Estimated by a model fitted to DFT

orthorhombic SiB3(100)/cubic InAs(110) stack
functional: ML-r2SCAN+rVV10
separation work: 2.19 J m-2

orthorhombic TiB(001)/hexagonal YCu5(0001) stack
functional: ML-r2SCAN+rVV10
separation work: 3.65 J m-2